Machine-learning estimates, not calculations

ML-r2SCAN+rVV10 predicts that rhombohedral KYS2(10-14)/cubic ScNiBi(110) has a work of separation (WoS) of 0.8 J/m².